ML estimates (not calculations)

According to ML-r2SCAN+rVV10 with HSE06 band edges, the tetragonal SrWO4(001)/orthorhombic MgTi2O5(001) interface has a valence band lineup (SrWO4 measured from MgTi2O5) of -0.95 eV.
According to ML-DFT-HSE06, HfBeSiAg2Te4 in Fdd2, No. 43 has an estimated E_g of 0.84 eV.
At the ML-DFT-r2SCAN level, Ag10Be4Si4O17 in P-43m, No. 215 (remark: without LO-TO splitting) shows a highest-frequency Γ mode without LO–TO splitting of 989 cm⁻¹.
At the ML-DFT-r2SCAN level, amorphous Sb82Ta18 oxynitride with 7% N (remark: a learned potential made the glass) shows a formation energy per atom of -1.81 eV atom⁻¹.
According to ML-r2SCAN+U, CoSbO4 in P-421m, No. 113 (T/K = 300) has a k_L (no isotope scattering) of 22.1 W/(m K).
According to ML-r2SCAN with HSE06's shift, amorphous Sb56As15Te29 (remark: a learned potential made the glass; this method failed a lab check) has an estimated Tauc-plot optical bandgap of 0.31 eV.
According to ML-DFT-r2SCAN, a NiZr/a-Al2O3 stack (remark: a learned potential made the glass) has an ideal work of separation with unrelaxed surfaces of 2.96 J m⁻².
At the ML-r2SCAN+rVV10 level, Ba4Yb4Si3As4At in Ima2, No. 46 shows an E_f of -1.19 eV atom⁻¹.